Approximate values from a learned model for real and hypothetical materials (not simulated directly).

We ran ML-HSE06 hybrid DFT on SrPo (Fm-3m) and found that its high-frequency dielectric constant ε_∞ is 6.17. We ran ML-HSE06 hybrid DFT on Ru3RhTe8 (C2/m) and found that its estimated bandgap is 0.00 eV. We ran an ML model of the study of a defect (r2SCAN, against HSE06's band edges) on the point defect Sb(Ge) in Be2GeTiN4 (Pc) (remark: further charges may be stable) and found that its defect formation energy for a midgap Fermi level, minimized over the allowed atomic chemical potentials is 1.82 eV. We ran an ML model of the study of adsorption in HSE06 (starting from r2SCAN's structures) on the (021) surface of ScGe (Cmcm) and found that its H adsorption energy (HSE06) is -0.21 eV. When Al0.5625In0.4375As/In0.1875Al0.25Ga0.5625As0.3125Sb0.6875, strained to In0.75Al0.25As (110) is calculated with ML-HSE06 + SOC (remark: this method failed a lab check), the CBM of In0.1875Al0.25Ga0.5625As0.3125Sb0.6875 relative to In0.4375Al0.5625As is 0.31 eV. When the (001) surface of Sr2AuSi (P21/m) is calculated with an ML model of the study of adsorption in HSE06+D4 (starting from r2SCAN's structures), the HSE06+D4 adsorption energy of fluorine is -2.80 eV. When a Ni5Ga3/InAlAs2(001) Schottky contact is calculated with ML-r2SCAN with HSE06 band edges (remark: this method failed a lab check), the E_c − E_F at the interface is 0.61 eV. When Au and Ge on each other's sites in YAu2Ge2 (P-3m1) (charge: 0) is calculated with ML-r2SCAN meta-GGA, the energy cost of swapping two nearby atoms is 0.73 eV. We ran ML-HSE06 hybrid DFT on Ca3La2GeWO11 (R-3) (remark: without LO-TO splitting) and found that its top zone-centre optical mode is 810 cm^-1. When YRh5 on Ga2AsP(110) is calculated with ML-r2SCAN with HSE06 band edges (remark: this method failed a lab check), the E_c − E_F at the interface is 1.07 eV. We ran an ML model of the study of a defect (r2SCAN+rVV10, against HSE06's band edges) on the point defect Bi(Se) in Mg4Se3S (R3m) (remark: further charges may be stable) and found that its defect formation energy for a midgap Fermi level, minimized over the allowed atomic chemical potentials is 1.86 eV. We ran ML-HSE06 hybrid DFT on ThNpO4 (Fd-3m) and found that its estimated bandgap is 3.12 eV. We ran ML-r2SCAN+rVV10 on Nb(110) on MoO2(100) (tugarinovite structure) (remark: this method failed a lab check) and found that its ideal work of separation (W_sep) is 3.04 J/m^2. When the (100) face of C2H6O6Sb2Pu (P21/c) (from the bulk band edges) is calculated with ML-HSE06 hybrid DFT, the IP is 6.32 eV. We ran ML-r2SCAN+rVV10 on ScInSn2S5 (P21) and found that its incompressibility is 33.1 GPa. When glassy Al0.49Mg0.3Si0.21O1.46 is calculated with an ML model of a learned potential, the density (d) is 2.74 g/cm^3.